formula  symmetry  theory  remark  result
orthorhombic In12Ga2Sn4Sb6PdPt2  Pnnm, orthorhombic  ML-r2SCAN+rVV10  -  formation enthalpy -0.2 eV atom⁻¹
Cmc21 BaZnF4(010) on I-42d CuGaSe2(110)  -  ML-r2SCAN+rVV10  this method failed a lab check  ideal work of separation (W_sep) 0.5 J/m^2
LaMoCu3  I4mm  ML-r²SCAN  -  electron-phonon resistivity at 300 K 43 uOhm cm
tetragonal Sn3Te(210) surface  P4/mmm, tetragonal  ML-r2SCAN+rVV10  -  work function Φ 4.2 eV
tetragonal Bi4AsSe3  I4/mmm, tetragonal  ML-r²SCAN  -  r2SCAN plasma frequency 6.0 eV
crystalline HfW/hafnium oxide interface, with 4.5 O/nm² at the interface  -  ML-r²SCAN  a learned potential made the glass  unrelaxed interfacial separation energy per unit area 3.6 J/m^2
gallium phosphide/magnesium sulfide heterostructure (substrate: Zn0.75Cd0.25Se(001))  -  ML-HSE06 + spin-orbit coupling  this method failed a lab check  CBM of the second layer relative to the first layer 0.6 eV
BaCo2O4  P21/m  ML-r2SCAN+U  -  formation enthalpy -1.8 eV atom⁻¹
Ti in Pt at 550 K  -  ML-r²SCAN  -  free energy of grain boundary segregation 0.0 eV
rhombohedral ScZr15Se32  R-3m, rhombohedral  ML-r2SCANh  -  formation enthalpy -1.6 eV atom⁻¹
CuS  Cmmm  ML-r2SCAN+rVV10  -  formation enthalpy -0.2 eV atom⁻¹
gold (111) (Fm-3m)/MgAl2Se4 (0001) (R-3m) stack  -  ML-r2SCAN+rVV10 with HSE06 band edges  this method failed a lab check  φBn 0.9 eV
PbBe2(PO4)2  P21/c  ML-GW (G0W0 from r2SCAN)  -  predicted band gap Eg 7.4 eV
monoclinic P2SeS2  P21/c, monoclinic  ML-r2SCAN+rVV10  without LO-TO splitting  highest phonon wavenumber at q = 0 (without LO–TO splitting) 507 cm-1
tetragonal ZrNiPt2  P4/mmm, tetragonal  ML-r²SCAN  -  plasma frequency 2.5 eV
cubic Li6VMoBr2Cl9  Fm-3m, cubic  ML-r2SCAN+U+rVV10  -  hole effective mass 7 mₑ